Neural-network predictions for materials that may not exist

InAs/In$_{x}$Ga$_{1-x}$As (x = 0.625) heterojunction on a (001) GaAs$_{0.1875}$Sb$_{0.8125}$ substrate by ML-HSE06 with spin–orbit coupling → estimated bandgap of InAs 0.307 eV
In$_{x}$Ga$_{1-x}$As (x = 0.6875)/Al$_{0.5}$Ga$_{0.5}$As$_{0.5}$Sb$_{0.5}$ heterojunction on a (001) GaAs substrate by ML-HSE06 with spin–orbit coupling → estimated bandgap of In$_{0.6875}$Ga$_{0.3125}$As 0.516 eV
Si$_{1-x}$Sn$_{x}$ (x = 0.03125)/Si$_{1-x}$Ge$_{x}$ (x = 0.5) heterojunction on a (001) Si$_{0.75}$Ge$_{0.25}$ substrate by ML-HSE06 with spin–orbit coupling → estimated bandgap of Si$_{0.96875}$Sn$_{0.03125}$ 0.98 eV
MgS$_{1-x}$Te$_{x}$ (x = 0.5)/In$_{0.4375}$Al$_{0.5625}$As$_{0.5}$Sb$_{0.5}$ heterojunction on a (001) GaSb substrate by ML-HSE06 with spin–orbit coupling → estimated bandgap of MgS$_{0.5}$Te$_{0.5}$ 2.89 eV
Zn$_{x}$Cd$_{1-x}$S (x = 0.5)/Si$_{1-x}$Ge$_{x}$ (x = 0.28125) heterojunction on a (001) In$_{0.125}$Ga$_{0.875}$As substrate by ML-HSE06 with spin–orbit coupling → estimated bandgap of Zn$_{0.5}$Cd$_{0.5}$S 2.42 eV
GaAs$_{1-x}$P$_{x}$ (x = 0.125)/In$_{0.125}$Ga$_{0.875}$As$_{0.5625}$P$_{0.4375}$ heterojunction on a (001) Ge substrate by ML-HSE06 with spin–orbit coupling → estimated bandgap of GaAs$_{0.875}$P$_{0.125}$ 1.32 eV
ZnTe/InSb heterojunction on a (001) CdTe substrate by ML-HSE06 with spin–orbit coupling → estimated bandgap of ZnTe 1.14 eV
In$_{x}$Ga$_{1-x}$As (x = 0.125)/In$_{0.25}$Al$_{0.75}$As$_{0.375}$Sb$_{0.625}$ heterojunction on a (001) GaAs substrate by ML-HSE06 with spin–orbit coupling → estimated bandgap of In$_{0.125}$Ga$_{0.875}$As 1.08 eV
AlAs$_{1-x}$P$_{x}$ (x = 0.375)/In$_{0.25}$Al$_{0.25}$Ga$_{0.5}$As$_{0.0625}$P$_{0.9375}$ heterojunction on a (001) GaAs substrate by ML-HSE06 with spin–orbit coupling → estimated bandgap of AlAs$_{0.625}$P$_{0.375}$ 1.93 eV
Si$_{1-x}$Sn$_{x}$ (x = 0.03125)/In$_{x}$Ga$_{1-x}$P (x = 0.375) heterojunction on a (001) Si$_{0.5}$Ge$_{0.5}$ substrate by ML-HSE06 with spin–orbit coupling → estimated bandgap of Si$_{0.96875}$Sn$_{0.03125}$ 0.90 eV
Zn$_{x}$Cd$_{1-x}$Te (x = 0.1875)/Cd$_{0.0625}$Mg$_{0.9375}$Se$_{0.375}$Te$_{0.625}$ heterojunction on a (001) CdTe substrate by ML-HSE06 with spin–orbit coupling → estimated bandgap of Zn$_{0.1875}$Cd$_{0.8125}$Te 1.29 eV
Zn$_{0.625}$Cd$_{0.375}$S$_{0.125}$Se$_{0.875}$/Hg$_{0.125}$Cd$_{0.875}$S$_{0.9375}$Se$_{0.0625}$ heterojunction on a (001) GaAs$_{0.625}$Sb$_{0.375}$ substrate by ML-HSE06 with spin–orbit coupling → estimated bandgap of Zn$_{0.625}$Cd$_{0.375}$S$_{0.125}$Se$_{0.875}$ 1.91 eV